Surrogate-model predictions for materials that may not exist.

Task: estimate the ML-DFT-r2SCAN result for Sr$_{3}$MgGe$_{2}$O$_{8}$ (C2/c, no. 15).
Answer: bulk elastic modulus 96 GPa

Q: What does ML-DFT-r2SCAN give for amorphous ZrO$_{2}$ covered by crystalline Ta$_{3}$Ir (remark: a learned potential made the glass; this method failed a lab check)?
A: The effective gate work function φ$_{m}$,eff is 3.82 eV.